Approximate values: calculated results with some random noise added.

Note that the approximate r²SCAN+rVV10 work of separation per unit area for orthorhombic Ir3Si4(100)/orthorhombic Zn2SnO4(011) [spinel (111)] (remark: this method failed a lab check: work of separation) is 3.24 J m-2.
In the case of rhombohedral YOF(0001)/orthorhombic Si2N2O(010), the work of separation per unit area from approximate r²SCAN+rVV10 is 1.1 J m-2.
The approximate r²SCAN+rVV10 work of separation per unit area for Pbcn BiVO4(010) on F-43m BeS(110) is about 0.6 J m-2.
Evaluating the work of separation per unit area for I222 Ag2BaSnSe4(001) on Pmc21 ScAlN2(110) [wurtzite (10-10)] with approximate r²SCAN+rVV10 gives about 0.36 J m-2.
For cubic HfN(100)/monoclinic MoO2(10-1), the approximate r²SCAN+rVV10 work of separation per unit area is about 2.2 J m-2.
The entry for cubic TbNiSb(100)/cubic ScN(100) records the approximate r²SCAN+rVV10 work of separation per unit area as 0.4 J m-2.
Evaluating the work of separation per unit area for cubic BP(110)/cubic Ag2MoO4(110) with approximate r²SCAN+rVV10 gives 1.16 J m-2.
If approximate r²SCAN+rVV10 is used for cubic CaTe(100)/t-ZrO2(001), the resulting work of separation per unit area is 0.48 J m-2.
As for orthorhombic BaSiN2(010)/cubic CeO2(110), the work of separation per unit area with approximate r²SCAN+rVV10 comes out at about 0.93 J m-2.
With approximate r²SCAN+rVV10, the work of separation per unit area for P63/mmc NbSe2(0001) on Im-3m Ra(110) is 2.77 J m-2.
What does approximate r²SCAN+rVV10 give for the work of separation per unit area of CsCl-type ErMg(110)/orthorhombic Cr3C2(001)? 3.73 J m-2.
In approximate r²SCAN+rVV10, the work of separation per unit area associated with trigonal Sc2C(01-11)/tetragonal WSi2(001) is 3.75 J m-2.
The work of separation per unit area that approximate r²SCAN+rVV10 assigns to tetragonal TiAl(110)/orthorhombic VB(010) is 4.6 J m-2.
We consider Al(111) in contact with N-terminated Ti3AlN(001) (remark: this method failed its lab check), for which the approximate r²SCAN+rVV10 interface separation energy is 2.37 J m-2.
